Within ML-r²SCAN, KRhIO6 [P312] is found to have a hole mass of 6.4 m_e.
TiAl3-type NbGa3 (001) covered by hexagonal Zr5Si3 (10-10) was studied in ML-r2SCAN+rVV10 (remark: this method failed a lab check), where its work of separation equals 3.68 J/m².
MnCr4N4 [P2/m] was studied in ML-r²SCAN, where its phonon-limited resistivity at 300 K equals 42.1 μΩ cm.
the AlN (0001)–Ta2B interface was studied in ML-r2SCAN with HSE06 band edges (remark: this method failed a lab check), where its electron barrier equals 2.55 eV.
Within ML-r2SCAN with HSE06's shift, a-Si20Ti18.5O30.8N30.8 (remark: a learned potential made the glass; this method failed a lab check) is found to have a predicted Tauc gap of 3.29 eV.
MnPtF8 [C2/m] was studied in ML-HSE, where its predicted band gap equals 2.27 eV.
Ta9Ir8AuGa2Si7 [I-4m2] was studied in ML-r²SCAN, where its bulk modulus equals 220 GPa.
the Sr0.5Ba0.5ZrO3–PbHfO3 heterointerface grown on PbSnO3(001) was studied in an ML model of a dielectric-dependent hybrid + SOC (remark: this method failed a lab check), where its electron barrier from the first layer into the second equals -0.90 eV.
Within ML-r²SCAN, a-In29.6Si5.2Zn5.2O60 (remark: a learned potential made the glass) is found to have a static dielectric constant of 14.3.
A (100) slab of K4Nb2ZnCu6S11 [P1] was studied in ML-r²SCAN, where its ionization energy equals 3.98 eV.
Nd on Mg's site in Ag2MgZn3Ga2S8 [P1] was studied in ML-HSE (remark: further charges may be stable; 4f levels left out), where its transition level above valence band (+1/0) equals 2.88 eV.
Within ML-r2SCAN+rVV10, a (010) slab of YPd5Sn [Pnma] is found to have a surface energy of 1.66 J/m².
orthorhombic Ba3P4 (010) with an orthorhombic LaAsTe (001) overlayer was studied in ML-r2SCAN+rVV10 with HSE06 band edges, where its valence offset (film less substrate) equals 0.17 eV.
Within ML-r²SCAN, a (211) slab of AgTa3O8 [Pm-3m] is found to have a surface energy of 1.09 J/m².
Within ML-r2SCAN on a learned potential's paths, interstitial rhodium (Rh_{i}) diffusion in Mg2Rh5GeB2 [P4/mbm] (path: the easiest) is found to have a migration barrier of 0.18 eV.
As2PoP2 [R-3m] was studied in ML-r2SCAN+D4, where its predicted band gap equals 0.00 eV.
An isolated Ti impurity in bcc Ge was studied in ML-r²SCAN, where its heat of solution from its element equals 0.01 eV.
F and O on each other's sites in FeOF [P4/nmm] (charge: 0) was studied in ML-r²SCAN, where its energy to exchange two nearby atoms equals 0.65 eV.
La8Sr2Mg2Ga2OsTa2W3O30 [Immm] was studied in ML-r2SCAN+U, where its static dielectric constant equals 29.6.
An isolated Ag impurity in Pd [Fm-3m] was studied in ML-r²SCAN, where its heat of solution from its element equals -0.01 eV.
amorphous SiO2/HfO2 with an oxide layer of 50% P and 50% Nb, at 10.9×10¹⁴ cations/cm² was studied in ML-r²SCAN (remark: a learned potential made the glass; this method failed a lab check; the HfO2 is largely crystalline), where its threshold shift equals -0.392 V.
NiPt(CN)6 [Fm-3m] was studied in ML-r2SCAN and HSE06, where its static dielectric constant equals 3.62.
Within ML-r2SCAN with HSE06 band edges, a silicon-on-strontium antisite defect (Si_{Sr}) in BaSrSiO4 [P-3m1] (in the growth that favours it most) (remark: further charges may be stable) is found to have a formation energy with Fermi level in mid gap of 2.95 eV.
Within ML-r2SCAN with HSE06 band edges, PdSb2 on AlSb(001) (remark: this method failed a lab check) is found to have an electron barrier of 1.08 eV.